Estimated by a model fitted to DFT

| Compound | Symmetry | System | Theory | Remark | Result |
|---|---|---|---|---|---|
| 4H-SiC | P63mc | Be substituting for Si next to the Li interstitial | estimated HSE06 | - | binding energy for all-neutral constituents 4.25 eV |
| monoclinic HfO2 | - | 1NN complex of interstitial N with an empty O lattice site | ML-predicted HSE06 | shallow levels aren't counted | position of the +5/+4 level above the VBM 0.64 eV |